A fitted model's guesses for real and hypothetical materials (not calculations):

According to ML-DFT-r2SCAN, La4NSe3Cl3 (P63mc, #186) has a largest shear d of 6.3 pC/N. At the ML-DFT-r2SCAN level, KAlCu6Sb2As4 (P1) shows a resistivity times mean free path of 34.0 ×10⁻¹⁶ Ω m². According to ML-DFT-r2SCAN, La2Pd4Zn3Ge (P-4m2, #115) has a daylight through a 10 nm film of 33.6 %. At the ML-r²SCAN shifted to the HSE06 gap level, KSO3Cl (P-3m1, #164) shows a refractive index at 589 nm of 1.59. At the ML-DFT-r2SCAN level, AgZn2 (I4/mcm) shows a width of hyperbolic range of 0.000 eV. At the ML-DFT-r2SCAN level, IrPd2Si2 (I4/mmm, #139) shows a mean phonon frequency of 211 cm-1. At the ML-r²SCAN+U level, MnCr3Si5NiO16 (Pm, #6) shows a vibrational free energy (1000 K) of -136 meV/atom. At the ML-r²SCAN+rVV10 shifted to the HSE06 gap level, P2S5 (P-1, #2) shows a refractive index at 589 nm of 2.39. According to ML-DFT-r2SCAN, Y8GePdPt4 (Immm, #71) has a states at Fermi level of 0.569 per eV per atom. According to ML-DFT-r2SCAN, AlHfIrBe (F-43m, #216) has a cohesive energy with spin-orbit coupling of 5.63 eV/atom. At the ML-DFT-r2SCAN level, Cs2HgBi3IrPbAu2 (P21/c, #14) shows a r2SCAN gap without the coupling of 0.39 eV. At the ML-vdW-DF3-opt2 level, Y4Ba2Se3 (P-3m1, #164) shows a density of 5.02 g/cm³. At the ML-r²SCAN shifted to the HSE06 gap+SOC level, Ba4BiNS (Cmcm, #63) shows a refractive index at long wavelengths of 2.81. At the ML-DFT-r2SCAN level, Na7In3O8 (P-1) shows a distance to the next conduction band of 2.36 eV. According to ML-DFT-r2SCAN, Hf2MoGe (P4/mmm, #123) has a least unscreened plasma energy over polarisations of 3.77 eV. According to ML-r²SCAN+rVV10, SiOS (Cmmm, #65) (at 300 K) has a lattice thermal conductivity of 12.4 W/(m K). At the ML-r²SCAN+rVV10 shifted to the HSE06 gap level, SrCaAgF5 (Pna21) shows a refractive index at long wavelengths of 1.531. According to ML-r²SCAN+SOC, CaMgO2 (Pmmn) has a valence spin splitting of 0.00 meV. At the ML-r²SCAN+rVV10 level, CoTeClO5 (P-62m, #189) shows an elastic constant (C33) of 77 GPa. At the ML-DFT-r2SCAN level, TiCrBi2Ru2Rh2 (C2/m, #12) shows a largest spin moment within a sphere of 3.07 μB. According to ML-DFT-r2SCAN, Al6Zn4Cr3In8Ir3 (P4mm, #99) has a reflectance (550 nm) of 59.9 %. According to ML-DFT-r2SCAN, La2PdCuZn4 (Amm2, #38) has a plasmonic quality −ε1/ε2 at 633 nm of 0.10. At the ML-DFT-r2SCAN level, Mn4Pd2N (I4/mmm, #139) shows a rms Fermi velocity of 3.62 ×10⁵ m/s. According to ML-r²SCAN+rVV10, Ga14Se19 (C2) has an estimated band gap with spin-orbit coupling of 1.60 eV.